ZnTl2O4 (P4122), neutral Zn vacancy, Zn-rich; ML-r2SCAN meta-GGA; energy of formation: 5.5 eV
junction between Si and Sn$_{0.09375}$Ge$_{0.90625}$, (110) orientation, at the in-plane lattice constant of GaAs$_{0.625}$Sb$_{0.375}$; ML-HSE06+SOC (remark: this method failed a lab check); E$_{c}$(Ge$_{0.90625}$Sn$_{0.09375}$) - E$_{c}$(Si): 0.2 eV
Tm$_{2}$Al$_{2}$Ag$_{2}$P$_{4}$S$_{15}$ (P2$_{1}$/m); ML-r2SCAN meta-GGA; E$_{form}$: -0.9 eV/atom
Hf$_{2}$Pd contact to ZnO(0001); ML-r²SCAN with HSE06 band edges (remark: this method failed a lab check); E$_{c}$ − E$_{F}$ at the interface: -0.3 eV
InBr$_{2}$F (Immm); ML-r²SCAN+rVV10; CBM effective mass: 0.4 m_e
RuO$_{2}$ contact to AlN(0001); ML-r2SCAN meta-GGA; energy per unit interface area: -3.7 J m-2
CuGa2 on H-terminated diamond(110); ML-r²SCAN with HSE06 band edges (remark: this method failed a lab check); E$_{c}$ − E$_{F}$ at the interface: 4.9 eV
Sn$_{2}$B$_{2}$O$_{7}$ (I4$_{1}$/a); ML-r²SCAN+U; valence-band hole effective mass: 5 m_e
Bi in Cu at 500 K; ML-r2SCAN meta-GGA; ΔG$_{seg}$ at grain boundaries: -1.0 eV
Mo(110) on Ti-ended CaTiO3(010) (orthorhombic perovskite structure); ML-r²SCAN+rVV10 (remark: this method failed a lab check); ideal work of separation: 2.2 J m-2
Hf2Mg12Te3S13 (P-1); ML-r2SCAN meta-GGA; high-frequency dielectric constant ε$_{∞}$ (r2SCAN): 6.3
aluminum trifluoride (P4$_{1}$2$_{1}$2), carbon atom occupying an aluminum lattice site; ML-HSE06 hybrid DFT (remark: further charges may be stable); acceptor ionization energy (−1/0): 7.0 eV
HfH2 on c-BN(001); ML-r2SCAN meta-GGA; energy per unit interface area: 3.1 J m-2
cubic ErNiSb(110)/rhombohedral Sr$_{2}$NBr(10$\bar{1}$4) heterointerface, fit 2; ML-r²SCAN+rVV10 with HSE06 band edges (remark: 4f levels left out); E$_{v}$(ErNiSb) - E$_{v}$(Sr$_{2}$NBr): 1.7 eV
Ba$_{3}$SeS$_{2}$ (C2/c), iridium interstitial defect; ML-DD-RSH-CAM (remark: further charges may be stable); acceptor ionization energy (−1/0): 3.0 eV
In(101)/Pd$_{2}$Si(10$\bar{1}$1); ML-r²SCAN+rVV10 (remark: this method failed a lab check); ideal work of separation: 1.9 J m-2